NdMg$_{2}$(110)/hexagonal GaN(0001)A interface by ML-r2SCAN+rVV10 with HSE06 band edges (remark: this method failed a lab check; 4f levels left out) => E$_{c}$ − E$_{F}$ at the interface 1.05 eV
VB$_{2}$(10-12)/PbSe(110) interface by ML-r2SCAN+rVV10 with HSE06 band edges (remark: this method failed a lab check) => E$_{c}$ − E$_{F}$ at the interface -0.33 eV
Ni$_{3}$S$_{2}$(01-12)/ferroelectric orthorhombic ZrO$_{2}$(110) interface by ML-r2SCAN+rVV10 with HSE06 band edges (remark: this method failed a lab check) => E$_{c}$ − E$_{F}$ at the interface 2.12 eV
Ag$_{3}$Sn(001)/CaZn$_{2}$P$_{2}$(0001) interface by ML-r2SCAN+rVV10 with HSE06 band edges (remark: this method failed a lab check) => E$_{c}$ − E$_{F}$ at the interface 1.06 eV
Y$_{5}$Ge$_{3}$(0001)/ZnAs(001) interface, lattice match 3 by ML-r2SCAN+rVV10 with HSE06 band edges (remark: this method failed a lab check) => E$_{c}$ − E$_{F}$ at the interface 0.60 eV
Im-3m W(110) on P-4m2 InGaAs2(112) [zincblende (110)] by ML-r2SCAN+rVV10 with HSE06 band edges (remark: this method failed a lab check) => E$_{c}$ − E$_{F}$ at the interface -0.23 eV
P21212 Pd7Se4(010) on Ia-3 In2O3(100) by ML-r2SCAN+rVV10 with HSE06 band edges (remark: this method failed a lab check) => E$_{c}$ − E$_{F}$ at the interface 0.06 eV
MoP(10-11)/SnO$_{2}$(100) interface by ML-r2SCAN+rVV10 with HSE06 band edges (remark: this method failed a lab check) => E$_{c}$ − E$_{F}$ at the interface -0.27 eV
I4/mmm In(001) on Ia-3 Gd2O3(110) by ML-r2SCAN+rVV10 with HSE06 band edges (remark: this method failed a lab check; 4f levels left out) => E$_{c}$ − E$_{F}$ at the interface 1.63 eV
Au(100)/Ga$_{2}$AsP(100) [zincblende (110)] interface by ML-r2SCAN+rVV10 with HSE06 band edges (remark: this method failed a lab check) => E$_{c}$ − E$_{F}$ at the interface 1.15 eV
LaB$_{6}$(111)/Y$_{2}$Ge$_{2}$O$_{7}$(101) interface by ML-r2SCAN+rVV10 with HSE06 band edges (remark: this method failed a lab check) => E$_{c}$ − E$_{F}$ at the interface 1.21 eV
Fm-3m Pd(111) on Fm-3m Li2Te(111) by ML-r2SCAN+rVV10 with HSE06 band edges (remark: this method failed a lab check) => E$_{c}$ − E$_{F}$ at the interface 1.22 eV